Properties predicted by machine learning for real and hypothetical materials (not first-principles results)

When Mg12Mn4Zn2IrO22 in #123 is calculated with ML-r²SCAN+U, the Drude plasma energy ħΩ_p is 1.0 eV.
When Ca3Ag4Pd2Pt2 in #217 is calculated with ML-r2SCAN, the Drude plasma energy ħΩ_p is 3.7 eV.
We ran ML-r2SCAN on Pd3PtP2 in #26 and found that its Drude plasma energy ħΩ_p is 3.0 eV.
We ran ML-r2SCAN on TaNb3In2C2 in #156 and found that its Drude plasma energy ħΩ_p is 4.0 eV.
When W5ReC6 in C2/m is calculated with ML-r2SCAN, the Drude plasma energy ħΩ_p is 4.6 eV.
When Sr2CuSbAs in #36 is calculated with ML-r²SCAN+rVV10, the Drude plasma energy ħΩ_p is 2.4 eV.
We ran ML-r2SCAN on Pt2CuCd4Ge3 in #115 and found that its Drude plasma energy ħΩ_p is 4.9 eV.
When RhPtSn4 in #123 is calculated with ML-r2SCAN, the Drude plasma energy ħΩ_p is 5.5 eV.